Surrogate-model predictions for real and hypothetical materials (not first-principles results):

Crystal & Symmetry & System & Method & Formation energy [eV] \\
\hline
V$_{6}$Cr$_{3}$InBiTe$_{14}$ & C2/m & v$_{\mathrm{Cr}}^{×}$, Cr-rich regime & ML-r²SCAN & 1.10 \\
pyrochlore Pr$_{2}$Sn$_{2}$O$_{7}$ & - & V$_{\mathrm{Sn}}^{×}$, Sn-rich regime & ML-r²SCAN & 11.32 \\
Sr$_{6}$Li$_{6}$HfOsN$_{8}$ & Ia$\bar{3}$ & V$_{\mathrm{N}}^{×}$, N-rich regime & ML-r²SCAN & 2.47 \\
AgMg$_{2}$WO$_{6}$ & P2$_{1}$/c & V$_{\mathrm{O}}^{×}$, O-rich regime & ML-r²SCAN & 1.55 \\
Ba$_{2}$TeO$_{5}$ & Pnma & V$_{\mathrm{Te}}^{×}$, Te-rich regime & ML-r²SCAN & 9.17 \\
Cd$_{2}$SiTe$_{4}$ & I$\bar{4}$ & V$_{\mathrm{Te}}^{×}$, Te-rich regime & ML-r²SCAN & 2.06 \\
ZnTl$_{2}$S$_{3}$ & P2$_{1}$/m & V$_{\mathrm{S}}^{×}$, S-rich regime & ML-r2SCAN+D4 & 0.79 \\
K$_{3}$V$_{4}$AgO$_{12}$ & Cmc2$_{1}$ & v$_{\mathrm{O}}^{×}$, O-rich regime & ML-r2SCAN+U & 2.86 \\
ScTa$_{3}$N$_{6}$ & P6$_{3}$22 & V$_{\mathrm{N}}^{×}$, N-rich regime & ML-r²SCAN & 1.95 \\
Ni$_{6}$GaSb & P4/mmm & V$_{\mathrm{Sb}}^{×}$, Sb-rich regime & ML-r²SCAN & 3.01 \\
Ba$_{7}$Ca$_{3}$GeAs$_{10}$ & P2$_{1}$ & V$_{\mathrm{Ge}}^{×}$, Ge-rich regime & ML-r²SCAN & 2.24 \\
Fr$_{4}$Mn$_{2}$Si$_{3}$O$_{10}$ & C2/c & V$_{\mathrm{O}}^{×}$, O-rich regime & ML-r2SCAN+U & 5.68 \\
WMo$_{2}$N$_{6}$ & P$\bar{6}$2m & V$_{\mathrm{N}}^{×}$, N-rich regime & ML-r²SCAN & 1.58 \\
Ir5AgIn2B2 & P4/mbm & neutral Ir vacancy, Ir-rich & ML-r²SCAN & 0.67 \\
CsRb2At3 & P-3m1 & neutral Rb vacancy, Rb-rich & ML-r2SCAN+rVV10 & 4.24 \\
K$_{2}$Te$_{2}$O$_{5}$ & P2$_{1}$/c & V$_{\mathrm{K}}^{×}$, K-rich regime & ML-r²SCAN & 4.74 \\